Surrogate-model predictions for real and hypothetical materials

With ML-r2SCAN, quasi-harmonic to first order, we obtain for BaPt<sub>3</sub>Zn<sub>2</sub>P<sub>2</sub> [P-3m1] a mean linear thermal expansion at 300 K by r2SCAN of 14 10⁻⁶/K.

Calculations on a (130)-oriented surface of PrGeBi [Cmcm] with ML-r2SCAN meta-GGA yield a surface energy of 0.7 J/m2.